| crystal | symmetry | system | method | E_vac − E_VBM [eV] |
|---|---|---|---|---|
| BaB4O7 | Cmcm | (112) surface, from the bulk band edges | ML-HSE06 hybrid DFT | 7.74 |
| Na2SnO3 | C2/c | (100) surface, from the bulk band edges | ML-r2SCAN meta-GGA | 4.67 |
| AgB4O6Cl | C2, #5 | (0 0 1)-oriented surface, from the bulk band edges | ML-r2SCAN meta-GGA | 7.24 |
| KBa3GdS11 | P-1, #2 | (0 1 0)-oriented surface, from the bulk band edges | ML-HSE06 hybrid DFT | 4.97 |
| NaAg3Te2 | Ibam, #72 | (0 1 0)-oriented surface, from the bulk band edges | ML-r2SCAN meta-GGA | 4.87 |
| RbNaO | P4/nmm, #129 | (1 0 1)-oriented surface, from the bulk band edges | ML-r2SCAN meta-GGA | 2.00 |
| Th3Sb38Ru12PbSe4 | C2 | (112) surface, from the bulk band edges | ML-HSE06 hybrid DFT | 4.73 |
| Ba4Cr6CuPtO18 | P-1, #2 | (0 0 1)-oriented surface, from the bulk band edges | ML-r2SCAN+U | 3.74 |